These calculated values have been blurred a little, so none is exact

We ran approximate HSE06 on Fe substituting for Ga next to a missing Ga atom in wurtzite GaN (P63mc) and found that its neutral complex dissociation energy is 0.08 eV.
When Br atom at an interstitial site [+1] in In2O3 (Ia-3) (bixbyite) is calculated with approximate r2SCAN, the hopping barrier for long-range diffusion (in all three dimensions) is 1.34 eV.
We ran approximate HSE06 on the Sr_Hf-Sr_Hf pair in polar orthorhombic HfO2 (remark: the host may rearrange around Sr_Hf–Sr_Hf(+2)) and found that its transition level below conduction band (+2/0) is 5.62 eV.
When the first-neighbour pair formed by the Nb-on-Zr substitution and one Ge atom in place of a host Zr atom in monoclinic ZrO2 is calculated with approximate HSE06, the binding energy when E_F lies at the host's own trapped hole's level is -0.31 eV.